Machine-learning estimates for known or invented materials:

Crystal & Space group & System & Theory & Remark & Result \\
\hline
tetragonal Ti$_2$Ta$_2$O$_9$(211) surface & I4$_1$/amd, tetragonal & - & ML-DFT (r2SCAN) & - & ionisation energy 7.27 eV \\
orthorhombic BaYAgSe$_3$ & Cmcm, orthorhombic & interstitial H & an ML model of the study of a defect (r²SCAN, against HSE06's band edges) & further charges may be stable & formation energy of the defect with the Fermi level at mid-gap, under growth conditions that favour it 1.96 eV \\
SrIrSi & P213 & (100) surface & ML-r²SCAN+rVV10 & - & surface energy γ 1.35 J m-2 \\
amorphous germanium-boron-tellurium (22 at.% Ge, 8 at.% B and 70 at.% Te) & - & - & ML-DFT (r2SCAN) & a learned potential made the glass & ε$_s$ 23.9 \\
amorphous In51Ge6Te43 & - & - & ML-r²SCAN+rVV10 & a learned potential made the glass & energy of formation from the elements -0.21 eV/atom \\
Cu$_3$Au(111) on bixbyite-structured In$_2$O$_3$(110) & - & - & ML-r²SCAN+rVV10 with HSE06 band edges & - & barrier height Φ$_{Bn}$ 0.09 eV \\
CoTaO4 & Cmmm & - & ML-r²SCAN+U & without LO-TO splitting & highest phonon wavenumber at q = 0 (without LO–TO splitting) 859 cm^-1 \\
monoclinic Cs$_2$Cu$_2$SnTe$_4$ & C2/c, monoclinic & - & ML-hybrid DFT (HSE06) & - & estimated bandgap energy 1.06 eV \\